Estimates for ideal, clean interfaces

P21/c MoO2(100) on F-43m AlAs(110) by surrogate r2SCAN+rVV10 (remark: this method failed a lab check: work of separation) → work of separation 1.21 J/m²
cubic CoSi (111) on hexagonal Pt2Si3 (0001) by surrogate r2SCAN+rVV10 → work of separation 3.45 J/m²
body-centered tetragonal In (001) on C15 NdPt2 (100) by surrogate r2SCAN+rVV10 → work of separation 2.48 J/m²
tetragonal TiSb2 (112) on α-Ti3AlC2 (0001) by surrogate r2SCAN+rVV10 → work of separation 3.52 J/m²
hexagonal Be (10-10) on hexagonal Hf (10-11) by surrogate r2SCAN+rVV10 → work of separation 3.8 J/m²
NiSi (210) covered by Co (0001) by surrogate r2SCAN+rVV10 (remark: this method has passed no lab check, and failed one on pairs that react) → work of separation 3.54 J/m²
tetragonal Sr4P2O (001) on monoclinic Ga2O3 (100) by surrogate r2SCAN+rVV10 → work of separation 0.86 J/m²
cubic CaS (100) on cubic Ba2MgWO6 (100) by surrogate r2SCAN+rVV10 → work of separation 1.55 J/m²
ε-TaN-type TaN (11−20) covered by Co (0001) by surrogate r2SCAN+rVV10 (remark: this method has passed no lab check, and failed one on pairs that react) → work of separation 2.85 J/m²
trigonal HfTe2 (0001) on TiSi2 (001) [Cmcm] by surrogate r2SCAN+rVV10 → work of separation 0.53 J/m²
hexagonal NiAs (10-10) on hexagonal LaGa2 (10-11) by surrogate r2SCAN+rVV10 → work of separation 1.91 J/m²
monoclinic TaAs2 (10-1) on orthorhombic VB (010) by surrogate r2SCAN+rVV10 → work of separation 3.14 J/m²
P63/mcm Hf5Si3(10-10) on Pm-3m TbZn(100) by surrogate r2SCAN+rVV10 → work of separation 3.13 J/m²
orthorhombic Pd7Se4 (010) on cubic ZnS (100) by surrogate r2SCAN+rVV10 (remark: this method failed a lab check: work of separation) → work of separation 1.18 J/m²
hexagonal NiAs (10-10) on B2 PrMg (100) by surrogate r2SCAN+rVV10 → work of separation 2.94 J/m²
cubic RuAl (111) on cubic TaN (100) by surrogate r2SCAN+rVV10 → work of separation 4.08 J/m²
tetragonal NbP (101) on orthorhombic YGe (010) by surrogate r2SCAN+rVV10 → work of separation 2.56 J/m²
Fm-3m InTe(100) on Pnma AlO2H(100) by surrogate r2SCAN+rVV10 (remark: this method failed a lab check: work of separation) → work of separation 0.37 J/m²
rock-salt GdSb (100) on cubic LuPd (100) by surrogate r2SCAN+rVV10 → work of separation 2.05 J/m²
tetragonal CoPt (100) on orthorhombic Rh2O3 (100) by surrogate r2SCAN+rVV10 (remark: this method failed a lab check: work of separation) → work of separation 2.79 J/m²
trigonal Ti6O (10-10) on hexagonal Ta3AlC2 (0001) by surrogate r2SCAN+rVV10 → work of separation 4.41 J/m²
C15 ScNi2 (111) on cubic GaSb (110) by surrogate r2SCAN+rVV10 (remark: this method failed a lab check: work of separation) → work of separation 2.32 J/m²
cubic ScB12 (110) on rhombohedral Ca2PI (10-14) by surrogate r2SCAN+rVV10 (remark: this method failed a lab check: work of separation) → work of separation 1.63 J/m²
rock-salt InTe (111) on L12 CuAu3 (111) by surrogate r2SCAN+rVV10 → work of separation 1.56 J/m²